Output of a DFT surrogate for known or invented materials (not calculations)

Li2 Mg1 S4 Sn1 (P4̄2m), Li and Mg on each other's sites, charge: 0 | ML-r2SCAN | formation energy of a pair of neighbouring anti-site defects 0.48 eV